These calculated values have been blurred a little, so none is exact

At the approximate DFT-HSE06 level, P on Si's site next to a vacancy of Zr in ZrSiO4 [I41/amd] (remark: the host may rearrange around P_Si–v_Zr(+2); a lower state of P_Si–v_Zr(+2) may be missing; P_Si–v_Zr can rearrange into a lower defect; the host may rearrange around v_Zr(+1); a lower state of v_Zr(+1) may be missing) shows an association energy for P_Si^{+} + v_Zr^{+} → (P_Si-v_Zr)^{2+} (positive means attraction) of 0.25 eV.

According to approximate DFT-HSE06, Zn on In's site next to a vacancy of P in zinc-blende InP [F-43m] has an association energy for Zn_In^{-} + v_P^{+} → (Zn_In-v_P)^{0} (positive means attraction) of 0.84 eV.

According to approximate DFT-r2SCAN, interstitial chlorine diffusion in bulk 2H-tungsten(IV) sulfide [P63/mmc] (q=-1) (remark: r2SCAN's barrier changed by -0.32 eV from the smaller supercell to the larger, so it may not be converged in the cell's size) has a migration energy barrier Em parallel to the (0 0 1) plane of 1.85 eV.

According to approximate DFT-HSE06, P on Si's site next to Ti on Si's site in beta-Si3N4 [P63/m] (remark: some electrons of P_Si–Ti_Si(-3) may be the host's own) has a (2−/3−) CTL below the CBM of 0.26 eV.

According to approximate DFT-HSE06, a single vacancy complexed with substitutional boron in diamond (carbon) has a (−/2−) CTL above the VBM of 4.06 eV.

According to approximate DFT-HSE06, a missing oxygen atom complexed with a tin substitutional on silicon in alpha-quartz silicon(IV) oxide [P3221] (remark: the host may rearrange around Sn_Si–v_O(-2)) has a (−/2−) CTL above the VBM of 6.95 eV.

According to approximate DFT-HSE06, an oxygen interstitial defect complexed with a sulfur substitutional on carbon in 4H-carborundum has an association energy for S_C^{2+} + O_i^{2-} → (S_C-O_i)^{0} (positive means attraction) of 2.23 eV.

According to approximate DFT-HSE06, Ga on Zr's site next to interstitial F in monoclinic ZrO2 [P21/c] (remark: Ga_Zr–F_i(+1) can rearrange into a lower defect; a lower state of Ga_Zr–F_i(+1) may be missing; F_i(+1) can rearrange into a lower defect; F_i can rearrange into a lower defect) has an association energy for Ga_Zr^{0} + F_i^{+} → (Ga_Zr-F_i)^{+} (positive means attraction) of 2.32 eV.